Compound  Space group  Case  Functional  Remark  Result
cubic PbTe(100) on top of orthorhombic Sc2S3(001)  -  -  ML-r²SCAN+rVV10 with HSE06 band edges  -  valence band lineup (film measured from the substrate) 1.00 eV
ZnBe3Te4  I-42m  -  ML-DD-r²SCANH with spin-orbit coupling  -  estimated band gap 2.75 eV
Rh2O3  Pbcn  nitrogen substituting for oxygen  ML-DD-RSH-CAM  further charges may be stable  donor level (+1/0) above Ev 0.32 eV
Hf15PdO32  C2  -  ML-r2SCAN  -  ε∞ 5.02